Output of a DFT surrogate for real and hypothetical materials

Task: estimate the ML-r2SCAN+U result for orthorhombic CaCu4O5 (Pmmn).
Answer: elastic shear modulus 37.1 GPa

Task: estimate the ML-r2SCAN and r2SCAN+rVV10 result for monoclinic MoO2Cl2 (Cc).
Answer: static dielectric constant ε0 6.7